Rough figures, taken from calculations and perturbed at random.

Entry for the $\mathrm{P_{Si}}$–$\mathrm{C_{O}}$ pair in alpha-quartz silicon(IV) oxide: approximate HSE06 hybrid DFT metastable (+1/+2) CTL below the CBM = 7.27 eV.
The approximate HSE06 hybrid DFT value of the metastable (+1/+2) CTL below the CBM for the $\mathrm{Si_{Al}}$–$\mathrm{Si_{Al}}$ pair in cubic aluminium arsenide is 0.19 eV.
With exchange and correlation described by approximate HSE06 hybrid DFT, the metastable (+2/+3) CTL below the CBM for B on Si's site next to N on O's site in HfSiO4 (I41/amd) is 4.93 eV.
Checked the approximate HSE06 hybrid DFT metastable (+4/+5) CTL below the CBM for S on O's site next to W on Hf's site in monoclinic HfO2 (P21/c) (remark: a level of S_O–W_Hf may be missing) and got about 5.5 eV.
Evaluating the metastable (−1/0) CTL below the CBM for interstitial H in zinc-blende ZnS (F-43m) with approximate HSE06 hybrid DFT gives 1.4 eV.
For the $\mathrm{C_{O}}$–$\mathrm{C_{O}}$ pair in β-gallium sesquioxide (C2/m), the metastable donor ionization energy (0/+1) at the approximate HSE06 hybrid DFT level of theory is about 0.97 eV.
This section concerns the $\mathrm{Na_{Sr}}$–$\mathrm{Mg_{Ti}}$ pair in tetragonal strontium titanium trioxide (remark: sensitive to the host's soft mode; the perfect host can distort, which the reference lacks; the host may rearrange around Mg_Ti–Na_Sr(-1)), whose metastable (−2/−1) CTL below the CBM in approximate HSE06 hybrid DFT is about 2.17 eV.
System: a vacancy of Zr next to interstitial H in HfZrO4 (Pc, an ordered alloy); functional: approximate HSE06 hybrid DFT; metastable (−3/−2) CTL below the CBM: 4.27 eV.
System: the $\mathrm{H_{i}}$–$\mathrm{F_{O}}$ pair in rhombohedral perovskite lanthanum aluminium oxide; functional: approximate HSE06 hybrid DFT; metastable (+1/+2) CTL below the CBM: about -0.20 eV.
Here the metastable (−2/−1) CTL below the CBM for interstitial H next to interstitial H in hexagonal La2O3 (P-3m1) is given by approximate HSE06 hybrid DFT as 3.52 eV.
The short answer is that the approximate HSE06 hybrid DFT metastable donor ionization energy (0/+1) for Mg on Zn's site next to N on O's site in wurtzite ZnO (P63mc) is about 2.74 eV.
